Learned estimates of DFT results for possibly hypothetical materials

- Ti$_{0.71}$Si$_{0.29}$O$_{1.357}$N$_{0.429}$ glass: an ML model of a learned potential density 3.83 g/cm³
- 48.1Ta$_2$O$_5$-51.9SiO$_2$ glass (mol%): an ML model of a learned potential density 5.11 g/cm³